{"compound": "orthorhombic AlInN2(010) [wurtzite (10-10)] on tetragonal strontium orthotitanate (001)", "method": "ML-r²SCAN+rVV10 with HSE06 band edges", "valence offset (film less substrate) [eV]": 1.30}
{"compound": "InAgSn", "space_group": "P6_3mc, hexagonal", "system": "Ag and Sn on each other's sites, charge: 0", "method": "ML-r²SCAN", "energy to exchange two nearby atoms [eV]": 0.48}
{"compound": "AgMg2F5", "space_group": "C2/m, monoclinic", "method": "ML-r²SCAN", "shear modulus [GPa]": 27.1}
{"compound": "glassy Si0.3C0.63H0.07 (2.728 g/cm3)", "method": "ML-r²SCAN+rVV10", "remark": "a learned potential made the glass", "Young's modulus [GPa]": 266}
{"compound": "K5(CN2)3", "space_group": "Im-3m", "system": "neutral K vacancy, K-rich", "method": "ML-r²SCAN", "formation energy [eV]": 2.73}
{"compound": "Ca3MgAu2(110)", "space_group": "Immm, orthorhombic", "method": "ML-r²SCAN", "work function [eV]": 2.90}
{"compound": "trigonal praseodymium oxysulfide (0001)/trigonal SrMg2As2(0001) stack", "method": "ML-r²SCAN+rVV10", "remark": "this method failed a lab check", "work of separation [J/m²]": 0.96}
{"compound": "MgV2O6", "space_group": "C2/m, monoclinic", "system": "antisite vanadium on the Mg sublattice", "method": "ML-r²SCAN with HSE06 band edges", "remark": "further charges may be stable", "transition level above valence band (+1/0) [eV]": 3.10}